Estimates, from a fitted model

Columns: ML-estimated fundamental band gap [electron volts]; ML-estimated bulk modulus B [GPa]; ML-estimated melting point [K]
Ga5RbS6 2.85 28.6 1223
CoSCl 1.66 33.9 953
Bi0.46Sb1.54Se2.9S0.1 0.99 33.9 876
rubidium hexachlorohafnate 5.25 14.6 1057
SGa2.82Al0.18 1.39 55 775
LiMgAs0.7N0.3 1.54 56 1454
hexagonal K3Ho0.4Yb0.6Si2O7 (P6_3/mcm, hexagonal) 3.99 73 1662
In3AgSe5 1.17 34.8 1204
Sr2SbN3 1.82 84 1505
Cs2AgBiBr1.45I4.55 1.99 19.3 791
Hf0.15Zr0.85Se2 1.03 36.3 1586
AgGa0.96Cr0.04OTe 1.18 53 1072
KEuSi0.04Ge0.96Se4 1.41 24.3 1050
SnRb2Br3F3 3.29 15.7 733
GePN3 4.37 130 1369
BaSc0.8CuBi0.2S3 1.84 58 1485